Surrogate-model predictions

compound & functional & remark & result \\
\hline
L12 VRh$_3$(111) grown on bcc Nb(110) & estimated r²SCAN+rVV10 & - & separation work 5.06 J/m^2 \\
tetragonal CoGa$_3$(111) grown on B2 TiRe(111) & estimated r²SCAN+rVV10 & - & separation work 4.41 J/m^2 \\
L12 ThRh$_3$(100) grown on tetragonal MgF$_2$(100) & estimated r²SCAN+rVV10 & this method failed a lab check: work of separation & separation work 0.49 J/m^2 \\
hexagonal WC(10-10) grown on cubic ScB$_{12}$(110) & estimated r²SCAN+rVV10 & - & separation work 4.29 J/m^2 \\
Cmcm VB(111) on Pmmn CuTe(001) & estimated r²SCAN+rVV10 & - & separation work 1.15 J/m^2 \\
α-B$_6$O(01-12) grown on monoclinic BiO$_2$(100) & estimated r²SCAN+rVV10 & - & separation work 3.81 J/m^2 \\
body-centered tetragonal In(110) grown on trigonal CaMg$_2$As$_2$(0001) & estimated r²SCAN+rVV10 & this method failed a lab check: work of separation & separation work 0.68 J/m^2 \\
Pt(001) on NiSi(111) (MnP structure) & estimated r²SCAN+rVV10 & this method has passed no lab check, and failed one on pairs that react & ideal work of separation (W$_{sep}$) 4.38 J/m^2 \\
cubic Co$_2$MnGa(110) grown on trigonal ZrTe$_2$(0001) & estimated r²SCAN+rVV10 & - & separation work 1.07 J/m^2 \\
cubic BaNbO$_3$(100) grown on B2 HoRh(111) & estimated r²SCAN+rVV10 & - & separation work 2.54 J/m^2 \\
cubic Sc$_2$O$_3$(110) grown on trigonal SrZn$_2$As$_2$(10-11) & estimated r²SCAN+rVV10 & - & separation work 1.03 J/m^2 \\
TaN(10-10) [P-62m] grown on hexagonal WB$_2$(0001) & estimated r²SCAN+rVV10 & - & separation work 5.28 J/m^2 \\